Surrogate-model predictions

bulk hexagonal BN, complex of one Mn atom in place of a host B atom and the B monovacancy at nearest-neighbour separation by ML-HSE06 -> energy gain upon Mn_B(-1) + v_B(-1) → Mn_B–v_B(-2) 1.94 eV
wurtzite GaN, nearest-neighbor pair of In substituting for Ga and substitutional As on the Ga sublattice by estimated HSE06 -> neutral complex dissociation energy 0.12 eV
ferroelectric orthorhombic HfO2, N_O-Fe_i pair by ML-predicted HSE06 -> binding energy (positive if they attract) (N_O(0) + Fe_i(+2) → N_O–Fe_i(+2)) 1.38 eV
4H-SiC in P63mc, As_Si substitution next to Mg replacing a Si atom by ML-HSE06 -> fixed-charge binding energy (q = -1) 0.9 eV
alpha-Ge, Na interstitial beside a Sb_Ge substitution by ML-estimated HSE06 -> binding energy when E_F lies at the valence band's top -0.29 eV
silicon, Pd on Si's site next to interstitial Ni by ML-predicted HSE06 -> binding energy, neutral complex from neutral partners 0.5 eV
β-Ga2O3, Mo atom occupying a Ga site next to Si on the Ga site by surrogate HSE06 -> binding energy (positive if they attract) (Fermi level at the conduction band's bottom) 0 eV
rock-salt MgO, Ca on the Mg sublattice and substitutional Cl on the O site side by side by ML-predicted HSE06 -> stabilization energy of the pair in Ca_Mg(0) + Cl_O(+1) → Ca_Mg–Cl_O(+1) 0.02 eV
alpha-quartz silicon(IV) oxide, Mg on the Si site complexed with vanadium at an interstitial site by ML-HSE -> association energy for neutral defects (isolated defects minus complex) 7.41 eV
α-Al2O3 in R-3c, Sn_Al-O_i pair by surrogate HSE06 -> binding energy (positive if they attract) (Sn_Al(+1) + O_i(0) → Sn_Al–O_i(+1)) -0.01 eV
anatase TiO2 in I41/amd, complex of a C_O substitution and F replacing an O atom by ML-HSE06 -> equilibrium binding energy at the host's own trapped hole's level -0.64 eV
HfSiO4 in I41/amd, Mg_Hf-V_Hf complex by ML-HSE06 -> energy released by the reaction Mg_Hf(-2) + v_Hf(-2) → Mg_Hf–v_Hf(-4) -0.73 eV